Machine-learning estimates, not calculations

Crystal  Case  Theory  Fixed-charge binding energy for As_P(0) + C_i(0) → As_P–C_i(0) [eV]
3C-GaP  As_P-C_i pair  surrogate HSE06  0.33